Estimates, from a fitted model

ML-estimated Debye temperature θ_D [kelvins]:
RuI4: 120
CaO0.186Cu1.674P2: 350
Pd2Zr: 240
NiSO: 430
Cu2GePbSe2S2: 230
Tl4As6Pt7: 200
Mg17Sn12: 280
cubic Co2S3 (space group I-43d, no. 220): 450